Machine-learning estimates, not calculations

Formula	System	Theory	Migration barrier [eV]
cuprite Cu2O	interstitial ruthenium (Ru_i) diffusion, q=+2	ML-estimated HSE06	1.38
β-Ga2O3	interstitial gold (Au_i) diffusion, q=+2	estimated r2SCAN	0.53
rutile GeO2	interstitial cobalt (Co_i) diffusion, q=+2	ML-predicted r2SCAN	0.51
θ-Al2O3	diffusion of aluminum-site lutetium via aluminum vacancies, q=-3	ML-predicted HSE06	2.72